Approximate values: calculated results with some random noise added.

Modelling C in place of Ge or Si at the interface of Ge on Si(001) (1.69×10¹⁴ per cm²) with approximate r2SCAN, one finds that the energy on the substitutional site in the interior of Si relative to the main interface site is -0.02 eV.
The approximate HSE06 with spin–orbit coupling result for the CBO (In0.5Al0.5As − In0.375Al0.625As) of In0.375Al0.625As/In0.5Al0.5As on InP(001) is -0.39 eV.
Checked the approximate HSE06 partition energy ΔE (in Si − in Si0.75Ge0.25) for the Si/Si0.75Ge0.25(001) heterostructure with Sb replacing an interfacial Ge or Si atom (sheet concentration of 1.66×10¹⁴ atoms/cm²) (remark: the alloy is an ordered stand-in) and got about 0.03 eV.
What does approximate HSE06 give for the change in band lineup (In0.5Al0.5As minus In0.5Ga0.5As) of N_As at the In0.5Al0.5As/In0.5Ga0.5As(001) interface (sheet concentration of 1.44×10¹⁴ atoms/cm²)? 0.03 eV.
The energy barrier for migration along [0 1 0] for interstitial Hf (Hf_i) diffusion in YF3 (yttrium fluoride) (Pnma, orthorhombic, net charge +4) (remark: The lowest form's or the saddle's largest moves, in the smaller cell and then in HSE06, add up to over 0.8 Å, so HSE06's value is less sure), according to approximate r2SCAN, is 1.32 eV.
Here the n-type Schottky barrier height for the Fd-3m Pd13Te3(110)/F-43m CdSe(110) interface (remark: this method failed a lab check: a barrier's change between two metals on one substrate) is given by approximate r2SCAN+rVV10 with HSE06 band edges as 0.18 eV.
